crystal, symmetry, functional, result
Ba2Ni2AgP6, Pm, ML-DFT-r2SCAN, colour CIELAB (L*) 68.4
Al₂Au₂Sn, P4/nmm, ML-DFT-r2SCAN, resistivity times mean free path 12.4 ×10⁻¹⁶ Ω m²
I₁₂F₁₂Cl₄N₂Pd, P-1, ML-DFT-r2SCAN, r2SCAN gap without the coupling 1.27 eV
CuSr₂O₃, Immm, ML-DFT-r2SCAN, highest longitudinal phonon frequency at gamma 592 cm-1
Hf₃BaRb₂O₈, R3m, ML-DFT-r2SCAN, electron mass (in the ab plane) 0.68 m_e
CuGe(PO4)2, C2/m, ML-r2SCAN shifted to the HSE06 gap, birefringence at long wavelengths 0.080
Zn₃AgFe, Cmcm, ML-DFT-r2SCAN, plasmonic quality −ε1/ε2 at 633 nm 0.27
ZnBi₃O, Pmmn, ML-DFT-r2SCAN, rms Fermi velocity 8.0 ×10⁵ m/s